Machine-learning estimates, not calculations

Compound	Theory	Remark	Result
monoclinic hafnium tritelluride (001) deposited on chalcopyrite CaGeN2 (001)	ML-predicted r2SCAN+rVV10	this method failed a lab check: work of separation	separation work 0.51 J/m2
scheelite calcium tungstate (001) deposited on cubic barium fluoride (111)	ML-predicted r2SCAN+rVV10	-	separation work 0.62 J/m2
tetragonal Ta2Se (001) deposited on orthorhombic SrCaGe (100)	ML-predicted r2SCAN+rVV10	this method failed a lab check: work of separation	separation work 0.74 J/m2
niobium nitride (001) (rock salt type) with a silver (001) overlayer	ML-predicted r2SCAN+rVV10	this method has passed no lab check, and failed one on pairs that react	ideal work of separation (W_sep) 1.54 J/m2
Pnma PtGe(011) on Fm-3m Pt(100)	ML-predicted r2SCAN+rVV10	-	separation work 3.47 J/m2
tetragonal CsAgO (110) deposited on orthorhombic silver copper sulfide (010)	ML-predicted r2SCAN+rVV10	-	separation work 0.41 J/m2
hexagonal Hf5Ge3 (10-10) deposited on tetragonal barium titanate (110)	ML-predicted r2SCAN+rVV10	this method failed a lab check: work of separation	separation work 2.58 J/m2
disilicon dinitride oxide (110) (sinoite type) with a cerium (001) overlayer	ML-predicted r2SCAN+rVV10	this method failed its lab check	ideal work of separation (W_sep) 2.52 J/m2
cubic SrMg (111) deposited on tetragonal magnesium silicon arsenide (100)	ML-predicted r2SCAN+rVV10	this method failed a lab check: work of separation	separation work 2.11 J/m2
monoclinic Nb2Se (001) deposited on ferroelectric orthorhombic hafnium oxide (110)	ML-predicted r2SCAN+rVV10	this method failed a lab check: work of separation	separation work 1.34 J/m2
Sc-terminated scandium diboride (11−21) (aluminium diboride type) with a zirconium (0001) overlayer	ML-predicted r2SCAN+rVV10	this method has passed no lab check, and failed one on pairs that react	ideal work of separation (W_sep) 2.77 J/m2
cubic ruthenium monosilicide (110) deposited on cubic calcium telluride (100)	ML-predicted r2SCAN+rVV10	-	separation work 0.94 J/m2
P4/mmm MnPt(001) on Fd-3m Pd13Te3(100)	ML-predicted r2SCAN+rVV10	-	separation work 3.47 J/m2
orthorhombic Ag3Sn (001) deposited on orthorhombic ZrPtGe (100)	ML-predicted r2SCAN+rVV10	-	separation work 2.76 J/m2
P63/mmc Hf(10-10) on Fm-3m NaF(100)	ML-predicted r2SCAN+rVV10	this method failed a lab check: work of separation	separation work 1.18 J/m2
hexagonal CaIn2P2 (10-10) deposited on tetragonal lanthanum oxyfluoride (100)	ML-predicted r2SCAN+rVV10	-	separation work 0.68 J/m2